Approximate values from a learned model for possibly hypothetical materials (not simulated directly)

We ran ML-r2SCAN+rVV10 on AgMg(110) on YF3(001) (β-YF3 structure) (remark: this method failed a lab check) and found that its work of separation W_sep is 0.86 J/m2.
We ran ML-r2SCAN+rVV10 on Ca(111)/Li3PO4(110) (remark: this method failed a lab check) and found that its work of separation W_sep is 0.50 J/m2.
We ran ML-r2SCAN+rVV10 on Pt(111)/BaWO4(001) (remark: this method failed a lab check) and found that its work of separation W_sep is 0.69 J/m2.
When Mo(110)/YB-terminated YB2(11−21) is calculated with ML-r2SCAN+rVV10 (remark: this method failed a lab check), the work of separation W_sep is 3.84 J/m2.
When TiAl(101) on MoO3(100) (molybdite structure) is calculated with ML-r2SCAN+rVV10 (remark: this method failed a lab check), the work of separation W_sep is 3.36 J/m2.
When Ti(0001) on Na2O(111) (antifluorite structure) is calculated with ML-r2SCAN+rVV10 (remark: this method failed a lab check), the work of separation W_sep is 0.74 J/m2.
We ran ML-r2SCAN+rVV10 on Cd(0001)/Mo2B(101) (remark: this method failed a lab check) and found that its work of separation W_sep is 2.52 J/m2.
When RuAl(110)/corundum-structured In2O3(11−20) is calculated with ML-r2SCAN+rVV10 (remark: this method failed a lab check), the work of separation W_sep is 2.28 J/m2.
When Pt3Sn(111)/Ti-terminated Ti2SC(0001) is calculated with ML-r2SCAN+rVV10 (remark: this method failed a lab check), the work of separation W_sep is 4.88 J/m2.
We ran ML-r2SCAN+rVV10 on Ir(001)/N-terminated MoN(11−20) (remark: this method failed a lab check) and found that its work of separation W_sep is 3.11 J/m2.
We ran ML-r2SCAN+rVV10 on Pb(001)/VC(110) (remark: this method failed a lab check) and found that its work of separation W_sep is 1.91 J/m2.
We ran ML-r2SCAN+rVV10 on Tl(0001)/MgSiN2(100) (remark: this method failed a lab check) and found that its work of separation W_sep is 0.96 J/m2.
We ran ML-r2SCAN+rVV10 on La(001) on CaO(001) (rock salt structure) (remark: this method failed a lab check) and found that its work of separation W_sep is 0.82 J/m2.
We ran ML-r2SCAN+rVV10 on Ni(111)/Ta-terminated TaB2(0001) (remark: this method failed a lab check) and found that its work of separation W_sep is 5.60 J/m2.
When AgMg(110)/BaF2(111) is calculated with ML-r2SCAN+rVV10 (remark: this method failed a lab check), the work of separation W_sep is 0.56 J/m2.
When Sr(001)/Hf-terminated SrHfO3(010) is calculated with ML-r2SCAN+rVV10 (remark: this method failed a lab check), the work of separation W_sep is 1.44 J/m2.
When Pt(001)/N-terminated Ti3AlN(001) is calculated with ML-r2SCAN+rVV10 (remark: this method failed a lab check), the work of separation W_sep is 4.80 J/m2.
We ran ML-r2SCAN+rVV10 on Rh(111)/LaInO3(010) (remark: this method failed a lab check) and found that its work of separation W_sep is 2.25 J/m2.
When Mo(110)/CoSi(110) is calculated with ML-r2SCAN+rVV10 (remark: this method failed a lab check), the work of separation W_sep is 4.27 J/m2.
When Cu(001) on NbC(001) (rock salt structure) is calculated with ML-r2SCAN+rVV10 (remark: this method failed a lab check), the work of separation W_sep is 2.39 J/m2.
We ran ML-r2SCAN+rVV10 on Ag(001) on Si-ended CoSi(111) (FeSi structure) (remark: this method failed a lab check) and found that its work of separation W_sep is 2.29 J/m2.
When Au(111)/BeO(11−20) is calculated with ML-r2SCAN+rVV10 (remark: this method failed a lab check), the work of separation W_sep is 0.52 J/m2.
We ran ML-r2SCAN+rVV10 on Ru(0001)/BeAl2O4(101) (remark: this method failed a lab check) and found that its work of separation W_sep is 1.50 J/m2.
When Sc(0001) on Mg-ended KMgF3(001) (cubic perovskite structure) is calculated with ML-r2SCAN+rVV10 (remark: this method failed a lab check), the work of separation W_sep is 0.83 J/m2.
When Rh(001)/RuSi(110) is calculated with ML-r2SCAN+rVV10 (remark: this method failed a lab check), the work of separation W_sep is 4.90 J/m2.
When Pb(111)/Ta-terminated TaB2(0001) is calculated with ML-r2SCAN+rVV10 (remark: this method failed a lab check), the work of separation W_sep is 2.72 J/m2.
When Ce(001)/Al-terminated Ta2AlC(0001) is calculated with ML-r2SCAN+rVV10 (remark: this method failed a lab check), the work of separation W_sep is 2.84 J/m2.
We ran ML-r2SCAN+rVV10 on TiN(001) on LiGaO2(010) (β-NaFeO2 structure) (remark: this method failed a lab check) and found that its work of separation W_sep is 1.43 J/m2.
We ran ML-r2SCAN+rVV10 on Nb(110) on MgCO3(10−14) (calcite structure) (remark: this method failed a lab check) and found that its work of separation W_sep is 0.79 J/m2.
When In(101)/Pd2Si(10−11) is calculated with ML-r2SCAN+rVV10 (remark: this method failed a lab check), the work of separation W_sep is 1.91 J/m2.
When Fe(110)/OsB2(110) is calculated with ML-r2SCAN+rVV10 (remark: this method failed a lab check), the work of separation W_sep is 4.65 J/m2.
When Fe(110)/MoSi-terminated Mo5Si3(110) is calculated with ML-r2SCAN+rVV10 (remark: this method failed a lab check), the work of separation W_sep is 4.52 J/m2.